{"compound": "tin monoxide monolayer/nickel disilicide (110) interface", "method": "ML-r2SCAN+rVV10 with HSE06 band edges", "remark": "this method failed a lab check", "electron barrier [eV]": 1.51}
{"compound": "bismuth oxyiodide monolayer/vanadium nitride (100) interface", "method": "ML-r2SCAN+rVV10 with HSE06 band edges", "remark": "this method failed a lab check", "electron barrier [eV]": -0.51}
{"compound": "monolayer SnSe on Cr(110)", "method": "ML-r2SCAN+rVV10 with HSE06 band edges", "remark": "this method failed a lab check", "electron barrier [eV]": 0.78}
{"compound": "monolayer PtSe2 on Td-WTe2", "method": "ML-r2SCAN+rVV10 with HSE06 band edges", "remark": "this method failed a lab check", "electron barrier [eV]": 0.74}
{"compound": "gallium telluride monolayer/nickel disilicide (110) interface", "method": "ML-r2SCAN+rVV10 with HSE06 band edges", "remark": "this method failed a lab check", "electron barrier [eV]": 0.86}
{"compound": "bismuth oxyiodide monolayer/silver(111) interface", "method": "ML-r2SCAN+rVV10 with HSE06 band edges", "remark": "this method failed a lab check", "electron barrier [eV]": -0.57}
{"compound": "α-In2Se3 monolayer (octahedral indium down)/nickel monoaluminide (110) interface", "method": "ML-r2SCAN+rVV10 with HSE06 band edges", "remark": "this method failed a lab check", "electron barrier [eV]": -0.15}
{"compound": "bismuth oxyiodide monolayer/tantalum disulfide interface", "method": "ML-r2SCAN+rVV10 with HSE06 band edges", "remark": "this method failed a lab check", "electron barrier [eV]": 1.22}
{"compound": "lead iodide monolayer/vanadium disulfide interface", "method": "ML-r2SCAN+rVV10 with HSE06 band edges", "remark": "this method failed a lab check", "electron barrier [eV]": 1.37}
{"compound": "monolayer SnO on Rh(100)", "method": "ML-r2SCAN+rVV10 with HSE06 band edges", "remark": "this method failed a lab check", "electron barrier [eV]": 2.08}
{"compound": "platinum ditelluride monolayer/vanadium nitride (100) interface", "method": "ML-r2SCAN+rVV10 with HSE06 band edges", "remark": "this method failed a lab check", "electron barrier [eV]": 0.51}
{"compound": "bismuth oxyiodide monolayer/silver(100) interface", "method": "ML-r2SCAN+rVV10 with HSE06 band edges", "remark": "this method failed a lab check", "electron barrier [eV]": -0.57}
{"compound": "gallium(II) sulfide monolayer/thallium(10-10) interface", "method": "ML-r2SCAN+rVV10 with HSE06 band edges", "remark": "this method failed a lab check", "electron barrier [eV]": 0.36}
{"compound": "h-BN monolayer/Ti3C2Cl2 interface", "method": "ML-r2SCAN+rVV10 with HSE06 band edges", "remark": "this method failed a lab check", "electron barrier [eV]": 3.57}
{"compound": "WSSe monolayer (Se side down)/aluminum(111) interface", "method": "ML-r2SCAN+rVV10 with HSE06 band edges", "remark": "this method failed a lab check", "electron barrier [eV]": 0.87}
{"compound": "monolayer MoSSe (Se side down) on Fe(110)", "method": "ML-r2SCAN+rVV10 with HSE06 band edges", "remark": "this method failed a lab check", "electron barrier [eV]": 0.91}
{"compound": "zirconium trisulfide monolayer/niobium nitride (100) interface", "method": "ML-r2SCAN+rVV10 with HSE06 band edges", "remark": "this method failed a lab check", "electron barrier [eV]": 0.16}
{"compound": "monolayer MoSi2N4 on Ga(010)", "method": "ML-r2SCAN+rVV10 with HSE06 band edges", "remark": "this method failed a lab check", "electron barrier [eV]": 0.79}
{"compound": "tin monoxide monolayer/zirconium silicon telluride interface", "method": "ML-r2SCAN+rVV10 with HSE06 band edges", "remark": "this method failed a lab check", "electron barrier [eV]": 2.22}
{"compound": "hafnium diselenide monolayer/iridium(111) interface", "method": "ML-r2SCAN+rVV10 with HSE06 band edges", "remark": "this method failed a lab check", "electron barrier [eV]": 0.43}
{"compound": "monolayer BiOCl on RuAl(110)", "method": "ML-r2SCAN+rVV10 with HSE06 band edges", "remark": "this method failed a lab check", "electron barrier [eV]": -0.26}
{"compound": "platinum disulfide monolayer/silver(100) interface", "method": "ML-r2SCAN+rVV10 with HSE06 band edges", "remark": "this method failed a lab check", "electron barrier [eV]": 0.82}
{"compound": "h-BN monolayer/nickel disilicide (111) interface", "method": "ML-r2SCAN+rVV10 with HSE06 band edges", "remark": "this method failed a lab check", "electron barrier [eV]": 3.20}
{"compound": "gallium selenide monolayer/antimony(01-12) interface", "method": "ML-r2SCAN+rVV10 with HSE06 band edges", "remark": "this method failed a lab check", "electron barrier [eV]": 0.86}
{"compound": "antimony telluride monolayer/titanium diselenide interface", "method": "ML-r2SCAN+rVV10 with HSE06 band edges", "remark": "this method failed a lab check", "electron barrier [eV]": 0.55}
{"compound": "zirconium nitride chloride monolayer/HfSiS interface", "method": "ML-r2SCAN+rVV10 with HSE06 band edges", "remark": "this method failed a lab check", "electron barrier [eV]": 0.30}
{"compound": "tin monoxide monolayer/tin(101) interface", "method": "ML-r2SCAN+rVV10 with HSE06 band edges", "remark": "this method failed a lab check", "electron barrier [eV]": 1.80}
{"compound": "gallium telluride monolayer/silver(100) interface", "method": "ML-r2SCAN+rVV10 with HSE06 band edges", "remark": "this method failed a lab check", "electron barrier [eV]": 0.45}
{"compound": "bismuth oxyiodide monolayer/PdBi2 interface", "method": "ML-r2SCAN+rVV10 with HSE06 band edges", "remark": "this method failed a lab check", "electron barrier [eV]": -0.48}
{"compound": "tin selenide monolayer/palladium(110) interface", "method": "ML-r2SCAN+rVV10 with HSE06 band edges", "remark": "this method failed a lab check", "electron barrier [eV]": 0.75}
{"compound": "tin selenide monolayer/tungsten disilicide (110) interface", "method": "ML-r2SCAN+rVV10 with HSE06 band edges", "remark": "this method failed a lab check", "electron barrier [eV]": 0.58}
{"compound": "gallium telluride monolayer/yttrium(0001) interface", "method": "ML-r2SCAN+rVV10 with HSE06 band edges", "remark": "this method failed a lab check", "electron barrier [eV]": 1.00}